K2BeV2O7 (C2/c) by ML-r2SCAN+rVV10 => bulk modulus 42.9 GPa
Mo(110) coating on rock salt-type LiF(001) by ML-r2SCAN+rVV10 (remark: this method failed a lab check) => work of separation 0.37 J/m²
monolayer BiOCl on Ru(10-11) by ML-r2SCAN+rVV10 => unrelaxed work of separation 0.64 J/m²
barium nitride (P-1) by ML-DFT (PBEsol) => estimated band gap 0.00 eV
SrHfCr<sub>2</sub>Si<sub>2</sub>C (Cm) by ML-r2SCAN meta-GGA => shear modulus 72 GPa
glassy (SiO<sub>2</sub>)<sub>0.576</sub>(HfO<sub>2</sub>)<sub>0.337</sub>(Ta<sub>2</sub>O<sub>5</sub>)<sub>0.087</sub> by ML-r2SCAN meta-GGA (remark: a learned potential made the glass) => static dielectric constant 8.2
AlAs<sub>0.6875</sub>Sb<sub>0.3125</sub>/In<sub>0.9375</sub>Ga<sub>0.0625</sub>As heterostructure grown on InP(001) by ML-HSE06 + SOC (remark: this method failed a lab check) => hole barrier from the first layer into the second -0.23 eV
orthorhombic Ca<sub>2</sub>Al<sub>2</sub>O<sub>5</sub>(110)/orthorhombic P(010) heterointerface by ML-r2SCAN+rVV10 with HSE06 band edges => valence offset (film less substrate) -1.08 eV
ZrIr<sub>3</sub>/GaN(10-10) interface by ML-r2SCAN meta-GGA => interface energy 1.60 J/m²
mercury tetraborate (Pmn2<sub>1</sub>) by ML-r2SCAN meta-GGA => formation energy -2.22 eV/atom
VN on In2AsP(001) by ML-r2SCAN with HSE06 band edges (remark: this method failed a lab check) => electron barrier -0.02 eV
Na<sub>0.5</sub>Ag<sub>0.5</sub>NbO<sub>3</sub>/YScO<sub>3</sub> heterostructure grown on LaAl<sub>0.75</sub>Ga<sub>0.25</sub>O<sub>3</sub>(001) by an ML model of a dielectric-dependent hybrid + SOC (remark: this method failed a lab check) => electron barrier from the first layer into the second 3.69 eV
cubic Pt(100) grown on monoclinic La<sub>2</sub>Si<sub>2</sub>O<sub>7</sub>(001) by ML-r2SCAN+rVV10 (remark: this method failed a lab check) => work of separation 1.18 J/m²
glassy Ge<sub>9</sub>As<sub>11</sub>S<sub>80</sub> by an ML model of a learned potential => density 2.35 g/cm³
Ag3BrF3 (C2/m), (110) surface by ML-r2SCAN meta-GGA => surface energy 0.26 J/m2
amorphous B1O1.29N0.14 on monolayer WS2 by ML-r2SCAN with hybrid band edges (remark: a learned potential made the glass; this method failed a lab check) => electron barrier 3.11 eV
Hg<sub>0.0625</sub>Cd<sub>0.0625</sub>Mg<sub>0.875</sub>S/GaP<sub>0.6875</sub>Sb<sub>0.3125</sub> heterostructure grown on ZnSe(001) by ML-HSE06 + SOC (remark: this method failed a lab check) => hole barrier from the first layer into the second -2.26 eV
glassy (TeO<sub>2</sub>)<sub>0.602</sub>(Ta<sub>2</sub>O<sub>5</sub>)<sub>0.205</sub>(SiO<sub>2</sub>)<sub>0.193</sub> by ML-r2SCAN+rVV10 (remark: a learned potential made the glass) => formation energy -2.09 eV/atom
C<sub>2</sub>Ir (Fd-3m), (111) surface plane by ML-r2SCAN meta-GGA => surface energy 2.12 J/m2
TaAlB (Cmcm), (111) surface plane by ML-RPBE => adsorption energy of H by RPBE -0.35 eV
La (P63/mmc), dilute Ga solute by ML-r2SCAN meta-GGA => heat of solution from its element -0.91 eV
Sc<sub>7</sub>TaC<sub>8</sub> (Fm-3m), C vacancy diffusion, path: the easiest by ML-r2SCAN on a learned potential's paths => migration barrier 2.33 eV
CuPuBr<sub>6</sub> (P-1) by ML-r2SCAN+rVV10 => electron effective mass 5.6 m_e
Cs<sub>2</sub>GeCl<sub>5</sub>F (I4mm) by ML-r2SCAN+rVV10 and HSE06 => static dielectric constant 5.09
tetragonal MnPt(001) contact to tetragonal BaHCl(001) by ML-r2SCAN+rVV10 with HSE06 band edges (remark: this method failed a lab check) => electron barrier 2.01 eV
KCuGeS<sub>3</sub> (P222<sub>1</sub>) by ML-r2SCAN meta-GGA => hole mass 1.96 m_e
CrV<sub>5</sub>O<sub>12</sub> (C2) by ML-r2SCAN+U => electron effective mass 4.3 m_e
Mn<sub>8</sub>Al<sub>3</sub>AgAu<sub>36</sub> (P4/mmm) by ML-r2SCAN meta-GGA => formation energy -0.19 eV/atom
ordered Sn<sub>0.5</sub>Ge<sub>0.5</sub>O<sub>2</sub> (Cmmm), Cr substituting for Sn by ML-HSE06 hybrid DFT (remark: further charges may be stable) => transition level above valence band (0/-1) 1.63 eV
RhSn/Si(001) interface, with As segregated at the interface by ML-r2SCAN meta-GGA => interface energy 0.40 J/m²
BFeSn<sub>2</sub>O<sub>7</sub> (P3<sub>2</sub>21) by ML-r2SCAN+U => shear modulus 69 GPa
V<sub>2</sub>Se (2L) by ML-r2SCAN+rVV10 (remark: this method failed a lab check) => work of separation 0.489 J/m²